compound & space group & case & method & remark & result \\
\hline
FeNbO2F4 & #15 & - & ML-r2SCAN+U shifted to the HSE06 gap & - & efficiency of an ideal solar cell 0.5 μm thick by direct absorption 0.0 % \\
AlGa4B3Mo3SO24 & #7 & temp. 300 K & ML-r²SCAN & - & frequency below which heat is carried (50%) 52.0 cm-1 \\
orthorhombic OsP2 (101)/cubic CsCl (110) interface, fit 3 & - & - & ML-r2SCAN+rVV10 & - & shortest distance across 2.62 Å \\
Y2Ta2Zn7Ga2 & #115 & - & ML-r²SCAN & - & elastic constant (C13) 76 GPa \\
amorphous HfSeS (atomic ratio Hf:Se:S = 39:43:18) & - & - & ML-r2SCAN+rVV10 & a learned potential made the glass & mean coordination 6.0 \\
NbON & #109 & - & ML-r²SCAN & - & widest phonon gap 21 cm-1 \\
Sb2O3 & R-3m & - & ML-r2SCAN+rVV10 & - & electron mass (along c) 1.45 m_e \\
La7BCl12 & #146 & - & ML-r²SCAN & - & mean phonon frequency 149 cm-1 \\
YInRu2O7 & #74 & - & ML-r2SCAN shifted to the HSE06 gap & - & refractive index at long wavelengths 2.66 \\
Na2Sc2PaSe6 & #12 & - & ML-r2SCAN+rVV10 & - & estimated least direct gap 0.50 eV \\
CuV2O4 & Imma & - & ML-r2SCAN+U & - & size of the spin polarisation at Fermi level 100.0 % \\
LaRe2Ge2 & #139 & - & ML-r²SCAN & - & states at Fermi level with spin-orbit coupling 0.607 per eV per atom \\
MgSc3Cu8 & #156 & - & ML-r²SCAN & - & least unscreened plasma energy over polarisations 3.19 eV \\
Ag3Ga3SiSe8 & #81 & - & ML-r2SCAN and r2SCAN+rVV10 & - & electronic polarisability 59.9 Å³ per formula unit \\
Cs2IrBr4Cl2 & C2/m & - & ML-r2SCAN+rVV10 shifted to the HSE06 gap & - & direct absorption at 589 nm 3.3 per μm \\
Gd3Sc5O12 & #1 & - & ML-r2SCAN and HSE06 & - & highest polar longitudinal frequency 708 cm-1 \\
Al5MnZn4 & P4/mmm & - & ML-r²SCAN & - & elastic constant (C12) 72 GPa \\
MgSe & #194 & temp. 300 K & ML-r²SCAN & - & median free path (heat carriers) 10.6 nm \\
CaLa3Si8 & #115 & - & ML-r²SCAN & - & colour CIELAB (L*) 77.8 \\
LiYSe2 & R-3m & - & ML-r²SCAN & - & hole Frohlich coupling 2.26 \\
Ra3PbCl8 & #139 & - & ML-r²SCAN & - & highest phonon frequency 206 cm-1 \\
Li2Hf3Te7 & #146 & - & ML-r2SCAN+rVV10 & - & mean phonon frequency 127 cm-1 \\
La3Sc5O12 & #230 & - & ML-r²SCAN & - & net magnetic moment 0.000 μB/atom \\
Ta2GaIn & #123 & - & ML-r²SCAN & - & reflectance (633 nm) 51.8 % \\